Machine-learning estimates, not calculations

surrogate r²SCAN+rVV10 predicts that C11b TaNi2 (110) on an orthorhombic Pd3S (111) substrate has a work of separation per unit area of 3.8 J/m2. surrogate r²SCAN+rVV10 predicts that tetragonal BaO2 (001) on a monoclinic Ga2Se3 (010) substrate has a work of separation per unit area of 0.5 J/m2. surrogate r²SCAN+rVV10 predicts that orthorhombic Y4C5 (010) on a zircon-type YVO4 (100) substrate (remark: this method failed a lab check: work of separation) has a work of separation per unit area of 2.3 J/m2. surrogate r²SCAN+rVV10 gives hexagonal BN (0001) on an orthorhombic PdP2O6 (010) substrate a work of separation per unit area of 0.3 J/m2.